Estimates for ideal, clean interfaces

tetragonal Hf2Ge(211)/cubic YH2(110) interface by ML-predicted r2SCAN+rVV10 => work of separation 1.8 J/m²
orthorhombic BaAg2(011)/tetragonal CuInSe2(101) interface by ML-predicted r2SCAN+rVV10 (remark: this method failed a lab check: work of separation) => work of separation 1.2 J/m²
orthorhombic ZnSiN2(010)/rhombohedral MgPdF6(01-12) interface by ML-predicted r2SCAN+rVV10 => work of separation 1.7 J/m²
Imm2 Cu2SnTe3(010) on P4/nmm BaZrN2(001) by ML-predicted r2SCAN+rVV10 (remark: this method failed a lab check: work of separation) => work of separation 0.8 J/m²
antiperovskite Ti3InN(111)/orthorhombic GeSe(100) interface by ML-predicted r2SCAN+rVV10 (remark: this method failed a lab check: work of separation) => work of separation 1.9 J/m²
α-Ti2Se(100)/fcc Ac(110) interface by ML-predicted r2SCAN+rVV10 => work of separation 1.9 J/m²
Cmcm YSi(010) on P6/mmm YSi2(10-11) by ML-predicted r2SCAN+rVV10 => work of separation 1.8 J/m²
L12 HfIr3(111)/rhombohedral PdCoO2(0001) interface by ML-predicted r2SCAN+rVV10 => work of separation 5.5 J/m²